U₂GeSbSe₂ (C2/c) by ML-r2SCAN+rVV10 -> ω_p 1.75 eV
LaAg₂ZnSn (Imm2) by ML-r2SCAN -> ω_p 4.38 eV
La2RhAg (P2/m) by ML-r2SCAN -> ω_p 3.56 eV
La3IrBiO (P21/m) by ML-r2SCAN+rVV10 -> ω_p 1.89 eV
La₄AlHg₂ (I-42d) by ML-r2SCAN -> ω_p 1.58 eV
Hf₂In₅Mg (Pbam) by ML-r2SCAN -> ω_p 4.93 eV
ScTi₂GaC (P4/mmm) by ML-r2SCAN -> ω_p 3.04 eV
FeNi₆Cu (P4/mmm) by an ML model of the bands' velocities (r2SCAN, with PBEsol's spin-orbit correction) -> intraband plasma energy at the r2SCAN level 5.97 eV
Ru₃Pt₂ (R3m) by ML-r2SCAN -> ω_p 6.75 eV
MnNiRhAl (F-43m) by ML-r2SCAN -> ω_p 5.51 eV
Sr₂ZnSbO₆ (I4/m) by ML-r2SCAN -> ω_p 1.99 eV
Cu₃Co₃Ni₂ (Immm) by ML-r2SCAN -> ω_p 6.05 eV
Al₄SnPCN (P-6m2) by ML-r2SCAN -> ω_p 5.11 eV
Cu₆PtSi (C2/m) by ML-r2SCAN -> ω_p 6.09 eV
MnZn₉Fe₂Co₁₈ (Cmmm) by ML-r2SCAN -> ω_p 4.65 eV
Y₂GaSi₂ (P4/mbm) by ML-r2SCAN -> ω_p 3.69 eV